# A fitted model's guesses for known or invented materials

Within ML-PBEsol+U, BaRaFe4O8 (P-31m, #162) (remark: without LO-TO splitting) is found to have a highest-frequency Γ mode without LO–TO splitting of 787 1/cm. Within ML-r²SCAN, Sr3Pd4Ga2 (C2/m, #12) is found to have a bulk modulus K of 58 GPa. The (0 0 1) facet of Ni4CuGaP (P4/mmm, #123) was studied in ML-BEEF-vdW, on RPBE's structures, where its CO adsorption energy (BEEF-vdW) equals -1.15 eV. YSF(0001) [P6_3/mmc] grown on Sr2PdO3(001) [Immm] was studied in ML-r2SCAN+rVV10 with HSE06 band edges, where its valence band offset of YSF with respect to Sr2PdO3 equals -1.00 eV. SrMg2WN4 (P3_121, #152) (temperature: 300) was studied in ML-r²SCAN, where its average lattice thermal conductivity κL at room temperature without isotope scattering (Boltzmann transport equation, r2SCAN) equals 6.2 W/(m K). Within ML-r²SCAN, the (120) surface of Y4Pb10CO9 (Pmn21) is found to have a vacuum work function of 3.64 eV. N on O's site in ZnMnO3 (R-3) was studied in ML-r2SCAN with HSE06 band edges (remark: further charges may be stable), where its ε(+/0) − Ev equals 1.04 eV. Within ML-r2SCAN+rVV10, the (1 0 3) facet of Tb4As3S (I-42m, #121) is found to have a vacuum work function of 3.28 eV. Within ML-r2SCAN on a learned potential's paths, migration of the silver interstitial in Ga2Cu3Ag4 (P4/mmm, #123) (path: the easiest) is found to have a diffusion barrier of 0.04 eV. Ca2In5Al3 (P-4m2, #115) was studied in ML-r²SCAN, where its estimated Eg equals 0.00 eV. BeS (Fdd2, #43) was studied in ML-B3LYP, where its static dielectric constant κ equals 6.9. amorphous Hf43Mo36Si21 oxide was studied in ML-r2SCAN+rVV10 (remark: a learned potential made the glass), where its formation energy E_f equals -3.00 eV/atom. amorphous germanium-arsenic-selenium (6 at.% Ge, 51 at.% As and 43 at.% Se) was studied in ML-r²SCAN (remark: a learned potential made the glass), where its ε(0) equals 11.6. Within ML-r2SCAN with HSE06 band edges, Lu5Si3/c-BN(110) (remark: this method failed a lab check) is found to have an electron Schottky barrier of 2.78 eV. the FeAl6(001) [Cmcm]/TiO(20-1) [C2/m] interface was studied in ML-r2SCAN+rVV10 (remark: this method failed a lab check), where its work of interfacial separation equals 2.18 J/m^2. Within ML-r²SCAN, Ti7CrCo4Pt6 (Pm) is found to have an enthalpy of formation of -0.67 eV/atom. Ba2SrY3Co3Se9 (R3, #146) was studied in ML-r²SCAN, where its estimated Eg equals 0.66 eV. Within ML-r2SCAN+rVV10 with HSE06 band edges, Ca2Sn(100) [Pnma] contacted by Nb(100) [Im-3m] (remark: this method failed a lab check) is found to have an electron Schottky barrier of 0.08 eV. Within ML-r2SCAN+rVV10, Gd3TmHf4Ga12 (Pm-3m, #221) (remark: 4f levels left out) is found to have an estimated Eg of 0.00 eV. Within ML-r²SCAN, the (1 0 0) facet of Si2B (I4_1/amd, #141) is found to have a vacuum work function of 4.78 eV. K4BN2Cl (Ibam, #72) (temperature: 300) was studied in ML-r²SCAN, where its average lattice thermal conductivity κL at room temperature without isotope scattering (Boltzmann transport equation, r2SCAN) equals 1.21 W/(m K). Within ML-r2SCAN+rVV10, Ga2O3(010) (β-gallia structure) covered by Li(110) (remark: this method failed a lab check) is found to have a work of separation (WoS) of 2.54 J/m^2. Within ML-r²SCAN, Au2Pb on 6H-SiC(0001) is found to have a γ_int of 1.34 J/m^2. Within ML-r²SCAN, the (0 1 1) facet of Sr3GaIn2Si3 (Cmcm, #63) is found to have a vacuum work function of 3.26 eV.